Machine-learned estimates follow: all values approximate what the named method would give, and none is a calculation or measurement. Some random noise has been added.

Property: film-substrate work of separation (including relaxation, with the impurity remaining on the surface where it is more stable); system: an interface holding an amount of F equivalent to 0.94 ML between Au(001) and Ga₂O₃(010) (β-gallia structure) (remark: this method failed a lab check: a work of adhesion's change between two substrates); ML-r2SCAN+rVV10 value: 1.63 J m⁻².
Using ML-r2SCAN+rVV10, we find that the separation energy per unit area (after relaxation, impurity kept on the side that minimizes the energy) for the Pd(111)/MoC(101̄0) (tungsten carbide structure) interface with 12.2 atoms of N per square nanometre (remark: this method has passed no lab check, and failed one on pairs that react) is about 1.33 J m⁻².
Question: For Pd(001) on PtCoO₂(112̄0) (delafossite structure) with C at an areal density of 8.1 nm^-2 between them (remark: this method has passed no lab check, and failed one on pairs that react), what is the relaxed separation work in ML-r2SCAN+rVV10? Answer: 1.85 J m⁻².
Density functional theory with ML-r2SCAN+rVV10 puts the relaxed separation work (lower of the values for leaving the impurity on the film or on the substrate) for the Mo(110)-on-Pd₂Si(101̄1) (Fe2P structure) interface carrying 11.7 atoms/nm² of O (remark: this method has passed no lab check, and failed one on pairs that react) at 1.2 J m⁻².
Next is Ni(111) on ZrO₂(001) (tetragonal zirconia structure) with 1.3e15 Al atoms per square centimetre trapped beneath the film (remark: this method failed a lab check: a work of adhesion's change between two substrates), where ML-r2SCAN+rVV10 puts the relaxed separation work (lower of the values for leaving the impurity on the film or on the substrate) at 1.62 J m⁻².
The ML-r2SCAN+rVV10 prediction for the work of separation (relaxed separated slabs minus the joined interface, per unit area, with the impurity on its preferred side) of Ir(111) deposited over Cl at 8.2 atoms per nm² on RuO₂(101) (rutile structure) (remark: this method has passed no lab check, and failed one on pairs that react) is about 0.45 J m⁻².
Estimated impurity-modified work of separation for the interface between Sn(100) and V-terminated SrVO₃(001) (cubic perovskite structure) containing Mg at a dose of 2.7e14 cm^-2 (remark: not checked against measurements) (ML-r²SCAN): 0.64 J m⁻².
Estimated impurity-modified work of separation for the In(101)/Si₂N₂O(010) (sinoite structure) interface after the addition of 1.33 ML of S (remark: not checked against measurements) (ML-r²SCAN): about 0.5 J m⁻².
For the Ni(001)/Al₂O₃(112̄0) (corundum structure) interface with 7.0 atoms/nm² of P (remark: this method failed a lab check: a work of adhesion's change between two substrates), the ML-r2SCAN+rVV10 impurity-modified work of separation is 0.99 J m⁻².
The ML-r²SCAN prediction for the relaxed separation energy per unit area of the Ag(001)/Mo₂N(001) (anti-anatase structure) junction incorporating 4.2 C atoms per square nanometre (remark: not checked against measurements) is 0.96 J m⁻².
Note on an overlayer of Ni(111) on ZrSiO₄(101) (zircon structure) with H at an areal density of 11.9 nm^-2 at the buried interface (remark: not checked against measurements): relaxed work of separation (impurity left on the energetically preferred surface) with ML-r²SCAN is 0.71 J m⁻².
Modelling Bi(0001) on B-terminated HfB₂(0001) (aluminium diboride structure) with B at 11.8 atoms per nm² between them (remark: this method has passed no lab check, and failed one on pairs that react) with ML-r2SCAN+rVV10, one finds that the relaxed interfacial work of separation is 0.9 J m⁻².
Turning to Sn(100) on LaGaO₃(120) (orthorhombic perovskite structure) with 2.7 Al atoms per square nanometre where the two meet (remark: this method failed a lab check: a work of adhesion's change between two substrates), the ML-r2SCAN+rVV10 separation energy per unit area (after relaxation, impurity kept on the side that minimizes the energy) amounts to 0.7 J m⁻².
